Neural-network predictions (not first-principles results):

1. Ba3As4 (space group Fdd2): ML-DD-r2SCANH with spin-orbit coupling estimated band gap E_g 1.11 eV
2. LuVF6 (space group I4/mmm): ML-HSE estimated band gap E_g 3.62 eV
3. Rb3La2YSe4S2 (space group No. 2): ML-GW (G0W0@r2SCAN) estimated band gap E_g 3.77 eV
4. VTeSe (space group No. 2): ML-HSE estimated band gap E_g 0.00 eV
5. BaAsSe (space group I4/mmm): ML-HSE estimated band gap E_g 0.12 eV
6. Sr2AgZn2V3O12 (space group No. 142): ML-HSE estimated band gap E_g 3.87 eV
7. KMg(SO4)F (space group No. 44): ML-HSE estimated band gap E_g 7.85 eV
8. NaAlSi2O6 (space group No. 14): ML-HSE estimated band gap E_g 7.23 eV